Machine-learning estimates:

Q: What does ML-r2SCAN+U give for Mg2NiWO6 [R3, no. 146]?
A: The distance to the next valence band of its spin is 0.009 eV.